Estimates for ideal, clean interfaces

* film of hexagonal ZrB2(10-11) on cubic GaSb(100): surrogate r²SCAN+rVV10 (remark: this method failed a lab check: work of separation) W_sep 1.83 J m⁻²
* Os(0001) on TaN-ended TaN(11−21) (ε-TaN structure): surrogate r²SCAN+rVV10 (remark: this method has passed no lab check, and failed one on pairs that react) W_sep 3.65 J m⁻²
* film of cubic CuAu3(110) on tetragonal MnAl(001): surrogate r²SCAN+rVV10 W_sep 3.32 J m⁻²
* film of cubic Nb(110) on hexagonal MoN(10-10): surrogate r²SCAN+rVV10 W_sep 4.8 J m⁻²
* film of tetragonal V5Si3(100) on monoclinic TaSe3(10-1): surrogate r²SCAN+rVV10 W_sep 2.41 J m⁻²
* Pm-3m NdCd(100) on Fm-3m VN(100): surrogate r²SCAN+rVV10 W_sep 2.2 J m⁻²
* film of cubic Ir(110) on cubic PdSb2(110): surrogate r²SCAN+rVV10 W_sep 3.53 J m⁻²
* film of orthorhombic IrSi(101) on orthorhombic MoGe2(001): surrogate r²SCAN+rVV10 W_sep 3.17 J m⁻²
* film of cubic NaCl(100) on cubic RuS2(100): surrogate r²SCAN+rVV10 W_sep 0.6 J m⁻²
* film of monoclinic InNbO4(110) on cubic BeSe(110): surrogate r²SCAN+rVV10 W_sep 1.55 J m⁻²
* film of Cd(0001) on NiGe(011): surrogate r²SCAN+rVV10 (remark: this method has passed no lab check, and failed one on pairs that react) W_sep 1.41 J m⁻²
* film of orthorhombic CdP2(110) on hexagonal GaN(10-10): surrogate r²SCAN+rVV10 W_sep 1.09 J m⁻²
* film of cubic ScPd3(100) on trigonal CaMg2Sb2(0001): surrogate r²SCAN+rVV10 (remark: this method failed a lab check: work of separation) W_sep 1.93 J m⁻²
* film of tetragonal Bi2O2Te(103) on cubic CdSe(110): surrogate r²SCAN+rVV10 W_sep 0.62 J m⁻²
* film of tetragonal Ti5Te4(110) on monoclinic Nb2O5(100): surrogate r²SCAN+rVV10 (remark: this method failed a lab check: work of separation) W_sep 0.8 J m⁻²
* Fm-3m ScSe(100) on P63/mmc Co(10-10): surrogate r²SCAN+rVV10 W_sep 2.64 J m⁻²